# Values estimated by a neural network for materials that may not exist (not simulated directly)

hexagonal GaN(10-10) on orthorhombic CsS(101), fit 2; ML-r²SCAN+rVV10 with HSE06 band edges; VBO (GaN relative to CsS) -0.47 eV
Cs2AuBi2 (space group Cmcm), (130) surface, from the bulk band edges; ML-DFT-HSE06; ionization potential 2.99 eV
orthorhombic TlFeO(CO3) (space group Pca21), V_{Fe}; ML-r²SCAN with HSE06 band edges (remark: further charges may be stable); E(+1/0) - E_VBM 0.81 eV
amorphous SiO2/HfO2 with an oxide layer of 75% Nd and 25% Te; ML-DFT-r2SCAN (remark: a learned potential made the glass; this method failed a lab check; the HfO2 is largely crystalline); ΔVt -0.552 V
AlSr gate on a-HfSiO4, with 2 O/nm² at the interface; ML-DFT-r2SCAN (remark: a learned potential made the glass; this method failed a lab check); WF_eff 3.69 eV
1L-MoSi2N4/IrTe2 interface; ML-r²SCAN+rVV10 with HSE06 band edges (remark: this method failed a lab check); φBn 1.37 eV
amorphous Sb88Y12 oxide; ML-DFT-r2SCAN (remark: a learned potential made the glass); per-atom formation energy -1.95 eV per atom
a-SiZnO3 on 4H-SiC; ML-r²SCAN with hybrid band edges (remark: a learned potential made the glass; this method failed a lab check); ΔEc (SiZnO3 relative to 4H-SiC) 0.48 eV
triclinic Ti4InCoWN6 (010) (space group P-1); ML-DFT-r2SCAN; r2SCAN-calculated adsorption energy E_ads for CH3 0.39 eV
Sc5InBSb (space group C2/m), (131) surface; ML-RPBE; surface energy 1.02 J/m²
C12H17N4O6P (space group Pmn21); ML-r²SCAN+rVV10; hole effective mass 8.6 mₑ
scheelite-type ZrGeO4(001) on trigonal SnS2(0001); ML-r²SCAN+rVV10 with HSE06 band edges; VBO (ZrGeO4 relative to SnS2) -1.47 eV
R-3c LaAlO3(10-14) on I4/mmm Rb2CaH4(001); ML-r²SCAN+rVV10 with HSE06 band edges; VBO (LaAlO3 relative to Rb2CaH4) -1.30 eV
tetragonal Cs3Ca2I2Cl5 (space group I4/mmm); ML-r²SCAN+rVV10; hole effective mass 3.7 mₑ
Hf5Sn7O24 (space group Pmmm); ML-r²SCAN+rVV10; estimated E_gap 2.60 eV
monoclinic ZnSiO3 (space group P21/c); ML-DFT-r2SCAN; estimated E_gap 4.12 eV